Machine-learning estimates, not calculations

| Formula | Functional | Remark | Work of separation [J m-2] |
|---|---|---|---|
| Ti(0001) on YAlO3(001) | ML-predicted r2SCAN+rVV10 | this method failed a lab check: a work of adhesion's change between two substrates | 2.55 |
| α-W(111) on top of WO3(001) | ML-predicted r2SCAN+rVV10 | this method failed a lab check: work of separation | 1.65 |
| Ce(001) on SrMoO3(110) (cubic perovskite structure) | ML-predicted r2SCAN+rVV10 | this method has passed no lab check, and failed one on pairs that react | 2.89 |
| Cr3C2(101) on top of AgCoO2(10-10) | ML-predicted r2SCAN+rVV10 | this method failed a lab check: work of separation | 2.79 |
| Au(110) on top of Bi2O3(10-1) | ML-predicted r2SCAN+rVV10 | this method failed a lab check: work of separation | 0.62 |
| fcc Co(111) on top of IrF3(0001) | ML-predicted r2SCAN+rVV10 | this method failed a lab check: work of separation | 2.06 |
| hexagonal C(0001) on top of Sb2Te(0001) | ML-predicted r2SCAN+rVV10 | - | 0.3 |
| NbP(103) on top of IrGe(001) | ML-predicted r2SCAN+rVV10 | - | 2.17 |
| PtGe2(101) on top of Tm(10-11) | ML-predicted r2SCAN+rVV10 | - | 3.53 |
| Fm-3m ScSb(100) on C2/m CuAl(11-2) | ML-predicted r2SCAN+rVV10 | - | 1.45 |
| YPo(100) on top of ScNi2(100) | ML-predicted r2SCAN+rVV10 | - | 1.81 |
| Pnnm Pd2B(110) on Pna21 MgGeN2(010) | ML-predicted r2SCAN+rVV10 | this method failed a lab check: work of separation | 1.44 |
| AlB2(10-12) on top of MgO(100) | ML-predicted r2SCAN+rVV10 | this method failed a lab check: work of separation | 1.2 |
| TaP(103) on top of BiO2(111) | ML-predicted r2SCAN+rVV10 | this method failed a lab check: work of separation | 3.12 |
| P63/mmc Ru(10-10) on R-3m Sr2NI(11-20) | ML-predicted r2SCAN+rVV10 | this method failed a lab check: work of separation | 1.67 |
| AuBr(001) on top of hexagonal BN(0001) | ML-predicted r2SCAN+rVV10 | - | 0.24 |